# Surrogate-model predictions for known or invented materials

When Cs$_2$CuBr$_4$ (dicesium tetrabromocuprate) (No. 87) is calculated with ML-r2SCAN+rVV10, the predicted smallest direct gap is 0.75 eV.

We ran ML-DFT-HSE06 on LuGeTaO$_6$ (No. 12) and found that its predicted smallest direct gap is 5.49 eV.

We ran ML-DFT-r2SCAN on VOF3 (P41) and found that its predicted smallest direct gap is 3.60 eV.

We ran ML-DFT-HSE06 on CoCrO$_4$H$_2$ (No. 164) and found that its predicted smallest direct gap is 3.78 eV.

We ran ML-r2SCAN+rVV10 on SrRaTe$_2$ (No. 166) and found that its predicted smallest direct gap is 2.57 eV.

When Cs$_2$PdF$_4$Cl$_2$ (No. 139) is calculated with ML-r2SCAN+rVV10, the predicted smallest direct gap is 1.90 eV.

When RbBeScSe3 (Cmcm) is calculated with ML-r2SCAN+rVV10, the predicted smallest direct gap is 1.94 eV.

When NaLi$_2$Sb (No. 63) is calculated with ML-r2SCAN+rVV10, the predicted smallest direct gap is 1.58 eV.

We ran ML-DFT-r2SCAN on MgCdS2 (P3m1) and found that its predicted smallest direct gap is 2.46 eV.

When Cs$_2$Cu$_2$SbH$_2$IrSe (No. 63) is calculated with ML-r2SCAN+rVV10, the predicted smallest direct gap is 0.98 eV.

We ran ML-DFT-r2SCAN on Ba$_3$BPN$_2$ (No. 1) and found that its predicted smallest direct gap is 1.34 eV.

We ran ML-DFT-HSE06 on GeNb$_2$Mo$_2$S$_8$ (No. 14) and found that its predicted smallest direct gap is 0.93 eV.

We ran ML-GW (G0W0 from HSE06) on SrGe$_4$O$_8$ (No. 2) and found that its predicted smallest direct gap is 5.30 eV.

We ran ML-DFT-HSE06 on V$_2$O$_5$ (divanadium pentoxide) (No. 139) and found that its predicted smallest direct gap is 2.73 eV.

We ran ML-DFT-HSE06 on C8H5F6NO4S2 (Fdd2) and found that its predicted smallest direct gap is 5.48 eV.

We ran ML-r2SCAN+rVV10 on KRb2Ga3Hg6Te12 (Pm) and found that its predicted smallest direct gap is 0.84 eV.